ML estimates for known or invented materials

With ML-r2SCAN+rVV10, we obtain for Mo-terminated SrMoO3(001) covered by Mg(0001) (remark: this method failed a lab check) a work of separation of 1.62 J/m².
Calculations on YVO4(110) covered by Sr(111) with ML-r2SCAN+rVV10 (remark: this method failed a lab check) yield a work of separation of 1.33 J/m².
With ML-r2SCAN+rVV10, we obtain for Sb(0001) on C-ended MoC(0001) (tungsten carbide structure) (remark: this method failed a lab check) a work of separation of 1.80 J/m².
Calculations on Ag(111) on Mg-ended KMgF3(001) (cubic perovskite structure) with ML-r2SCAN+rVV10 (remark: this method failed a lab check) yield a work of separation of 0.46 J/m².
With ML-r2SCAN+rVV10, we obtain for ZnO(11−20) covered by Re(0001) (remark: this method failed a lab check) a work of separation of 1.87 J/m².
Calculations on AlF3(10−10) covered by Ni(001) with ML-r2SCAN+rVV10 (remark: this method failed a lab check) yield a work of separation of 0.34 J/m².
Calculations on ZnO(10−10) covered by Ca(111) with ML-r2SCAN+rVV10 (remark: this method failed a lab check) yield a work of separation of 2.00 J/m².
Calculations on Mg(0001) on TiO2-ended SrTiO3(001) (cubic perovskite structure) with ML-r2SCAN+rVV10 (remark: this method failed a lab check) yield a work of separation of 1.32 J/m².